Values estimated by a neural network for possibly hypothetical materials

Compound, Method, Remark, Band offset CBM(second layer) − CBM(first layer) [eV]
Al0.8125Ga0.1875As/ZnS0.75Se0.25 on In0.125Ga0.875As(001), ML-HSE06+SOC, this method failed a lab check, -0.22
Zn0.375Mg0.625S0.5625Te0.4375/ZnMgSe (Zn fraction 0.9375) grown on InP(001), ML-HSE06+SOC, this method failed a lab check, -0.52
AlPSb (Sb fraction 0.4375)/AlSb grown on InP(001), ML-HSE06+SOC, this method failed a lab check, 0.32
In0.5Ga0.5As0.9375Sb0.0625/In0.1875Al0.75Ga0.0625As0.625Sb0.375 grown on InP(001), ML-HSE06+SOC, this method failed a lab check, 0.97
Ge/InGaAs (In fraction 0.125) grown on Si0.5Ge0.5(110), ML-HSE06+SOC, this method failed a lab check, -0.04
InSbP (P fraction 0.125)/InGaSb (In fraction 0.3125) grown on AlSb(001), ML-HSE06+SOC, this method failed a lab check, 0.10
CdS/Cd0.4375Mg0.5625S0.375Se0.625 grown on Zn0.5625Mg0.4375Se(001), ML-HSE06+SOC, this method failed a lab check, 0.61
Al0.6875Ga0.3125As/In0.5Al0.5As0.75P0.25 on InP(001), ML-HSE06+SOC, this method failed a lab check, -0.10
InAs/Al0.6875Ga0.3125As0.625Sb0.375 grown on InP(001), ML-HSE06+SOC, this method failed a lab check, 1.13
AlGaP (Al fraction 0.1875)/AlGaAs (Al fraction 0.375) grown on GaAs(001), ML-HSE06+SOC, this method failed a lab check, 0.32
Co0.75Sb0.25/SiGe (Ge fraction 0.6875) grown on Si(001), ML-HSE06+SOC, this method failed a lab check, 0.01
ZnSSe (Se fraction 0.875)/MgSTe (Te fraction 0.0625) grown on Zn0.625Cd0.375Se(001), ML-HSE06+SOC, this method failed a lab check, 0.62
Ge/AlGaAs (Al fraction 0.1875) grown on Ge(110), ML-HSE06+SOC, this method failed a lab check, 0.11
AlGaSb (Al fraction 0.6875)/AlGaSb (Al fraction 0.9375) grown on InP(001), ML-HSE06+SOC, this method failed a lab check, -0.07
GaAsP (P fraction 0.0625)/GaPSb (Sb fraction 0.75) grown on GaAs0.75Sb0.25(001), ML-HSE06+SOC, this method failed a lab check, 0.41
Hg0.5Mg0.5Te/CdS0.1875Te0.8125 on CdTe(001), ML-HSE06+SOC, this method failed a lab check, -0.05